Surrogate-model predictions

crystal, theory, work of separation [J/m²]
TaP(001) on SrHg(100), surrogate r2SCAN+rVV10, 2.7